Crystal & Theory & Band offset VBM(LiCoO2) − VBM(Mg2Ge) [eV] \\
\hline
rhombohedral LiCoO2(0001)/cubic Mg2Ge(110) heterojunction & ML-r2SCAN+rVV10 with HSE06 band edges & -2.6 \\